## Ta$_2$Ce$_5$Te$_2$PO$_{18}$ in P3m1
ML-hybrid DFT (HSE06) results
predicted VBM–CBM gap: 2.37 eV

## SnScCsS$_3$ in P6$_3$
ML-r²SCAN+rVV10 results
effective mass of holes: 1.02 m_e

## AlC$_2$P in I$\bar{4}$2d, (P_C + C_P) defect complex, charge: 0
ML-DFT (r2SCAN) results
energy cost of swapping two nearby atoms: 3.07 eV

## a-HfO$_2$ with a Lu$_3$Ga metal gate
ML-DFT (r2SCAN) results
remark: a learned potential made the glass; this method failed a lab check
effective work function of the metal on the dielectric: 3.30 eV